Calculated results with some random noise added

According to approximate HSE06, one Zr atom in place of a host Hf atom as a nearest neighbour of interstitial H in monoclinic HfO2 (P21/c) has a binding energy of the neutral pair of 0.36 eV.
According to approximate HSE06, a complex of Ge in place of one Si atom and a N interstitial in silicon has a neutral binding energy of 0.02 eV.
According to approximate HSE06, B in place of one Si atom paired with a Si vacancy in 3C-SiC (remark: B_Si–v_Si(0) can rearrange into a lower defect; B_Si–v_Si can rearrange into a lower defect; v_Si can rearrange into a lower defect) has a binding energy (positive if they attract) (B_Si(0) + v_Si(0) → B_Si–v_Si(0)) of 1.02 eV.
At the approximate HSE06 level, magnesium on the gallium site beside lithium substituting for gallium in wurtzite GaN (P63mc) shows a pair binding energy at total charge -1 of 0.35 eV.